Machine-learning estimates, not calculations

La(111)/Ta-terminated tungsten carbide-type TaN(10−11) by ML-r²SCAN+rVV10 (remark: this method has passed no lab check, and failed one on pairs that react) -> ideal work of separation (W_sep) 2.95 J/m^2
CaMg2N2(0001)/OsAs2(010) interface by ML-r²SCAN+rVV10 -> separation work 0.85 J/m^2